ML estimates for real and hypothetical materials (not first-principles results)

ML-r2SCAN meta-GGA run on amorphous SiO2/HfO2 with an oxide layer of 75% Ce and 25% U (remark: a learned potential made the glass; this method failed a lab check; the HfO2 is largely crystalline) finished: V_t shift = -0.432 V
ML-r2SCAN+rVV10 with HSE06 band edges run on tetragonal Sr₄As₂O(001) with a zircon GdVO₄(110) overlayer (remark: 4f levels left out) finished: VBO (GdVO₄ relative to Sr₄As₂O) = -3.99 eV
ML-r2SCAN+rVV10 run on 1L MoSSe (S side down) contacted by Tl(101̄0) finished: work of separation without relaxation = 0.47 J m-2
ML-HSE06 with spin–orbit coupling run on CdS0.875Te0.125/MgS0.1875Se0.8125 on ZnSe0.25Te0.75(001) (remark: this method failed a lab check) finished: VBO (CdS₀.₈₇₅Te₀.₁₂₅ relative to MgS₀.₁₈₇₅Se₀.₈₁₂₅) = 0.70 eV
ML-r2SCAN meta-GGA run on tetragonal ordered Hf₀.₅Ti₀.₅Si₂N₄ in P4₁22 finished: total (electronic + ionic) dielectric constant = 22.1
ML-r2SCAN meta-GGA run on rhombohedral FrRbZn₉Cd₆SeO₁₈ in R3m, neutral v_O, O-rich finished: formation enthalpy = 2.13 eV
ML-r2SCAN+rVV10 with HSE06 band edges run on tetragonal ordered Zn₀.₅Hg₀.₅Te in I4̄2d, Te_Zn (remark: further charges may be stable) finished: acceptor level (0/-) above E_v = 0.98 eV
ML-r2SCAN+U run on SrLa2CoO6 in Cmmm, (150) surface finished: E_vac − E_VBM = 4.97 eV
ML-r2SCAN meta-GGA run on a-Si₂₂Y₁₂.₇La₂.₆O₅₃.₉N₈.₈ (remark: a learned potential made the glass) finished: estimated band gap including tail states = 3.84 eV
ML-r2SCAN+rVV10 run on kieserite (MgSO₄·H₂O) finished: incompressibility = 57 GPa
ML-r2SCAN meta-GGA run on amorphous Mg54Al46 oxide (remark: a learned potential made the glass) finished: ΔE_f = -2.95 eV per atom
ML-r2SCAN+rVV10 run on Cs2GaAuSe4 in P1 finished: effective mass (holes) = 2.33 m0
ML-r2SCAN meta-GGA run on Mg2CoSi2 in Cc finished: estimated bandgap = 0.00 eV
ML-r2SCAN+rVV10 run on tetragonal Li₂CaSiS₄(103) slab in I4̄2m, from the bulk band edges finished: E_vac − E_VBM = 5.89 eV
ML-HSE06 with spin–orbit coupling run on Al₀.₄₃₇₅In₀.₅₆₂₅As/Al₀.₁₂₅In₀.₈₇₅P heterojunction on a (001) GaAs substrate (remark: this method failed a lab check) finished: VBO (In₀.₅₆₂₅Al₀.₄₃₇₅As relative to In₀.₈₇₅Al₀.₁₂₅P) = 0.38 eV
ML-r2SCAN meta-GGA run on BaCaCd2Bi2H2 in Pmma, (212) surface finished: E_vac − E_VBM = 3.83 eV